Properties predicted by machine learning (not first-principles results):

## Mg2CdTe3 (P-1)
ML-HSE06 results
high-frequency dielectric constant ε_∞: 5.48

## 1L-WSe2 in contact with Ag(111)
ML-r2SCAN+rVV10 results
energy per unit area to separate the interface into unrelaxed slabs: 0.64 J/m²

## a-SiO2/(Pm,Sm)O_x/a-HfO2 (Pm:Sm = 75:25 in the interlayer)
ML-r2SCAN results
remark: a learned potential made the glass; this method failed a lab check; the HfO2 is largely crystalline
threshold voltage shift: -0.540 V

## SnTe2 (I-42d), (101) surface
ML-r2SCAN results
E_vac − E_VBM: 5.24 eV